# Machine-learning estimates (not first-principles results)

Crystal  Symmetry  Case  Theory  Valence band maximum below the vacuum level [eV]
NaNH2  Fddd  (311) facet, from the bulk band edges  ML-DFT-HSE06  5.09
Cs3KW2O8  P-3m1  (01-12) facet, from the bulk band edges  ML-DFT-HSE06  7.13
β-LiAlO2  -  (010) facet, from the bulk band edges  ML-DFT-r2SCAN  7.40
Mg5SeS4  R3m  (0001) surface, from the bulk band edges  ML-DFT-HSE06  6.99